Estimates, from a fitted model

Each compound, then its ML-estimated enthalpy of formation [eV/atom]
ZnGeO3 [R-3c, rhombohedral] is -1.9
Li2Si is -0.25
SrAs [P63/mmc, hexagonal] is -1.2
Mo0.01W0.99F6 is -2.6
Ag3F7Zn2 is -1.9
FeInSi2 is -0.14
Pd17Eu2 is -0.28
Hf4SrN6 is -1.8
InCl3 is -1.4
Cs9Se2 is -0.62
ZrAl2.63Zn0.37 is -0.53
AlTi2 is -0.31
CsFeSe2 is -0.9
NaSbNiO4 is -1.7
CrIn2SbO7 is -2.0
Fe2ZnS4 [Fd-3m, cubic] is -0.69
Tl2PO4 is -1.8
OsLu4Se2S6 is -1.8
W3C2 is -0.09
Co3Al [Fm-3m] is -0.25
Zn3TiRb3F13 is -3.0
Rh0.92Cu0.08Au is 0.08
Ca0.32OZn0.68 [P63mc, hexagonal] is -2.3
TiGeO4 is -2.6
CdTeO4 is -1.3
Bi2Te5O13 is -1.2
Cs9O2 is -0.62
Be2Pm3Br13 is -1.9
LaK2I5 is -1.7
FeV6La3O21 is -2.8
Fe2Tm6SO15 is -3.2
Li6PSe5I is -1.1